Estimates, from a fitted model

For each compound: ML-estimated stiffness coefficient C44 [GPa]; ML-estimated Debye temperature [kelvin]; ML-estimated melting point [K]; ML-estimated thermal conductivity [W/(m K)]; ML-estimated bulk modulus K [GPa]
Sc0.96Ti0.04Cu2 47.9 346 1215 36.6 102
Al0.86Ti0.14 62 547 1301 33.1 92
TlAs [Pm-3m] 24.7 158 663 11.4 48.5
Sr2Re0.33Cr1.67O6 93 508 1975 3.24 162
Na3SeS3 11.1 255 664 1.06 22.6
CsLaF4 16.9 247 1226 1.97 44.0
Nd1.96Sr0.04CuO4 53 403 2014 4.19 140
TiNi0.25B1.72 188 927 2615 37.7 225
Pd0.79Rh0.21 90 303 1692 61 196
Dy2Zr2O7 92 517 2547 1.94 169
GeMg0.14Nb0.86O3 37.8 389 1236 2.69 67
KCsF2 [Fm-3m] 9.3 228 1007 1.27 28.3
MgRh2F8 53 374 1052 3.69 49.2
HZn4(BN2)3 31.7 435 1279 4.41 95
RbBeF3 [Pm-3m] 19.1 316 812 2.91 31.6
MgTa2Pb3O9 76 327 1596 1.46 111